Surrogate-model predictions

cubic ThN(100)/hexagonal MoTe2(0001) interface by surrogate r2SCAN+rVV10 (remark: this method failed a lab check: work of separation) => work of interfacial separation 1.07 J m⁻²
tetragonal LuVO4(100)/trigonal La2O2Se(0001) interface by surrogate r2SCAN+rVV10 => work of interfacial separation 0.98 J m⁻²
hexagonal NiAs(10-11)/FeB-type ZrGe(001) interface by surrogate r2SCAN+rVV10 => work of interfacial separation 2.63 J m⁻²
trigonal Sc2C(0001)/NaTl-type LiGa(111) interface by surrogate r2SCAN+rVV10 => work of interfacial separation 1.61 J m⁻²
cubic Ar(111)/hexagonal ZnO(0001)B interface by surrogate r2SCAN+rVV10 => work of interfacial separation 0.2 J m⁻²
α-Ta(100)/cubic Mg2Ge(110) interface by surrogate r2SCAN+rVV10 (remark: this method failed a lab check: work of separation) => work of interfacial separation 2.41 J m⁻²
cubic SrTl(110)/tetragonal CdGeAs2(110) interface by surrogate r2SCAN+rVV10 (remark: this method failed a lab check: work of separation) => work of interfacial separation 1.4 J m⁻²
P4/mmm FeNi(101) on Cmcm CaTi2O4(021) by surrogate r2SCAN+rVV10 => work of interfacial separation 3.04 J m⁻²
Mg(0001)/ZrN(001) (rock salt structure) stack by surrogate r2SCAN+rVV10 (remark: this method has passed no lab check, and failed one on pairs that react) => work of separation (WoS) 1.29 J m⁻²
Cu(001)/Mo-ended MoB2(0001) (rhombohedral MoB2 structure) stack by surrogate r2SCAN+rVV10 (remark: this method has passed no lab check, and failed one on pairs that react) => work of separation (WoS) 4.19 J m⁻²
C2/m MgV2O6(001) on R-3c AlF3(01-12) by surrogate r2SCAN+rVV10 => work of interfacial separation 0.7 J m⁻²
CuZn(110)/MoO3(100) (molybdite structure) stack by surrogate r2SCAN+rVV10 (remark: this method failed a lab check: a work of adhesion's change between two substrates) => work of separation (WoS) 0.83 J m⁻²
Ir(111)/C(110) (diamond structure) stack by surrogate r2SCAN+rVV10 (remark: this method failed its lab check) => work of separation (WoS) 4.67 J m⁻²
Ce(111)/Ta2B(101) (CuAl2 structure) stack by surrogate r2SCAN+rVV10 (remark: this method has passed no lab check, and failed one on pairs that react) => work of separation (WoS) 3.58 J m⁻²
monoclinic CoGe(110)/rhombohedral Al2O3(0001) interface by surrogate r2SCAN+rVV10 (remark: this method failed a lab check: work of separation) => work of interfacial separation 1.19 J m⁻²
TiSi2(021) [Cmcm]/β-Zr2N2S(0001) interface by surrogate r2SCAN+rVV10 (remark: this method failed a lab check: work of separation) => work of interfacial separation 1.33 J m⁻²